crystal & symmetry & system & method & remark & result \\
\hline
Sr$_2$AsScO$_6$ & P2$_1$/c & Ni atom occupying a Sc lattice site & ML-DFT-HSE06 & further charges may be stable & (0/−1) defect level above the top of the valence band 1.0 eV \\
MnGaAlTe3Se & P3m1 & Ni on Mn's site, in the growth that favours it most & ML-r²SCAN+rVV10 with HSE06 band edges & further charges may be stable & defect formation energy with E$_F$ halfway between the VBM and CBM 0.8 eV \\
Ga$_{27}$P$_{26}$Sb(1 1 0) surface & F$\bar{4}$3m & - & ML-DFT-r2SCAN & - & IP 5.4 eV \\
non-crystalline Ge$_{21}$As$_{35}$Te$_{44}$ & - & - & ML-r²SCAN with HSE06's shift & a learned potential made the glass; this method failed a lab check & estimated optical band gap (Tauc) 0.7 eV \\
BaZr$_2$CN$_2$(10$\bar{1}$1) surface & P$\bar{6}$m2 & - & ML-DFT-r2SCAN & - & surface energy γ 1.0 J/m² \\
Fm$\bar{3}$m platinum(111) on top of P4$_1$2$_1$2 silica(001) & - & - & ML-r²SCAN+rVV10 & this method failed a lab check & work of separation 1.8 J/m² \\
germanium/Si$_{1-x}$Sn$_x$ (x = 0.0625) heterostructure on a (110) Ge substrate & - & - & ML-HSE06 + SOC & this method failed a lab check & hole barrier from Ge into Si$_{0.9375}$Sn$_{0.0625}$ 0.5 eV \\
β-Al$_{1.5}$In$_{0.25}$Ga$_{0.25}$O$_3$/β-(Al$_x$Ga$_{1-x}$)$_2$O$_3$ (x = 0.375) heterostructure on a ($\bar{2}$01) β-Al$_{0.25}$Ga$_{1.75}$O$_3$ substrate & - & - & an ML model of a dielectric-dependent hybrid + SOC & this method failed a lab check & hole barrier from β-Al$_{1.5}$In$_{0.25}$Ga$_{0.25}$O$_3$ into β-Al$_{0.75}$Ga$_{1.25}$O$_3$ 0.0 eV \\
Sr2ZnCoGa6 & P21/c & - & ML-DFT-r2SCAN & - & estimated bandgap energy 0.0 eV \\
non-crystalline Ga$_{0.77}$Ti$_{0.23}$O$_{0.807}$N$_{0.538}$ & - & - & an ML model of a learned potential & - & density (d) 4.5 g/cm^3 \\
Mg$_{21}$Al$_2$O$_{24}$ & Cm & - & ML-DFT-r2SCAN & - & high-frequency dielectric constant ε$_∞$ 2.9 \\
aluminum phosphide (110) covered by Sc$_2$Sb & - & - & ML-DFT-r2SCAN & - & interface energy -0.1 J/m² \\